MgS0.25Te0.75/CdTe on CdTe(001) by ML-HSE06 with spin–orbit coupling (remark: this method failed a lab check) → band offset CBM(CdTe) − CBM(MgS$_{0.25}$Te$_{0.75}$) -0.74 eV